# Estimates from a network trained on simulations for real and hypothetical materials (not simulated directly)

Q: What does an ML model of a dielectric-dependent hybrid with spin–orbit coupling give for the BaTiO3–Sr0.5Pb0.5TiO3 heterointerface on PbTiO3(001) (remark: this method failed a lab check)?
A: The conduction band discontinuity ΔE_c (positive if higher in Sr0.5Pb0.5TiO3) is 0.15 eV.

Task: estimate the ML-r2SCAN result for Sc8Cr3Si6SnO6 (No. 174).
Answer: estimated E_gap 0.00 eV

Q: What does ML-r2SCAN+rVV10 give for cubic YMg(100) on top of cubic LuMg(100) (remark: this method failed a lab check)?
A: The work of separation is 2.08 J/m2.

Task: estimate the ML model of a learned potential result for SiO2-Al2O3 glass (molar ratio 89.5:10.5).
Answer: density (d) 2.25 g cm⁻³

Task: estimate the ML-r2SCAN+rVV10 result for Sn55S25As20 glass (remark: a learned potential made the glass).
Answer: per-atom formation energy -0.09 eV/atom

Task: estimate the ML-r2SCAN+rVV10 result for the (11-21) surface of LiGeTe6 (P63mc).
Answer: electron work function 4.83 eV

Task: estimate the ML-r2SCAN with HSE06's shift result for HfO2-Al2O3-In2O3 glass (molar ratio 75:16.9:8.1) (remark: a learned potential made the glass; this method failed a lab check).
Answer: estimated Tauc gap 5.00 eV

Q: What does an ML model of a dielectric-dependent hybrid with spin–orbit coupling give for the Sr0.5Ca0.5Hf0.25Sn0.75O3–Ba0.5Pb0.5ZrO3 heterointerface on SrHfO3(001) (remark: this method failed a lab check)?
A: The conduction band discontinuity ΔE_c (positive if higher in Ba0.5Pb0.5ZrO3) is 0.22 eV.

Q: What does ML-HSE06 give for the (10-14) facet of Mg5TeSe3S (No. 166) (from the bulk band edges)?
A: The ionization energy is 4.45 eV.

Q: What does ML-r2SCAN+U give for the interchange of one V atom and one P atom in V2(PO4)3 (No. 148) (charge: 0)?
A: The formation energy of a pair of neighbouring anti-site defects is 1.16 eV.

Q: What does ML-HSE06 with spin–orbit coupling give for the ZnO–In0.0625Al0.1875Ga0.75N heterointerface on AlN(0001) (remark: this method failed a lab check)?
A: The valence band discontinuity ΔE_v (positive if higher in ZnO) is 0.14 eV.

Task: estimate the ML-r2SCAN+rVV10 result for the (10-1) facet of In3S2Se2 (No. 12).
Answer: electron work function 4.51 eV

Task: estimate the ML-r2SCAN result for La5RhPd4 (No. 123).
Answer: Drude plasma frequency 4.65 eV

Q: What does ML-HSE06 give for HgCr2PbS6 (R3)?
A: The estimated E_gap is 0.73 eV.

Q: What does ML-r2SCAN+U give for C3H9Cl3MnN2O2 (Pca21)?
A: The hole effective mass m_p* is 14.2 m_e.

Task: estimate the ML-r2SCAN+rVV10 result for the (10-10) facet of TcFe2P (No. 182).
Answer: surface energy per unit area 2.23 J/m2

Q: What does ML-LDA give for Nb6Si6Mo3C3N17 (I4/m)?
A: The shear modulus is 131 GPa.

Task: estimate the ML-r2SCAN result for Ba6Si2Sb (No. 71).
Answer: estimated E_gap 0.00 eV

Task: estimate the ML model of a dielectric-dependent hybrid with spin–orbit coupling result for the SrZr0.25Ge0.75O3–PbTiO3 heterointerface on Sr0.5Pb0.5TiO3(001) (remark: this method failed a lab check).
Answer: conduction band discontinuity ΔE_c (positive if higher in PbTiO3) -1.10 eV

Q: What does ML-r2SCAN+rVV10 with HSE06 band edges give for the LiGaO2(010) (β-NaFeO2 type)–Ni(111) interface?
A: The n-type Schottky barrier is 1.68 eV.

Task: estimate the ML-r2SCAN result for the (11-21) facet of AlNb3O6 (No. 189) (from the bulk band edges).
Answer: ionization energy 4.48 eV

Task: estimate the ML-r2SCAN result for CsGaP2 (No. 4).
Answer: formation energy from the elements -0.53 eV/atom

Q: What does ML-r2SCAN with HSE06 band edges give for a Li-for-Ca substitution in CaLu4ZrN6 (No. 12) (growth conditions giving the lowest defect formation energy) (remark: further charges may be stable)?
A: The energy of defect formation with the Fermi level at the gap centre is 1.01 eV.

Task: estimate the ML-r2SCAN result for YNbO4 (P2/c).
Answer: static dielectric constant 18.0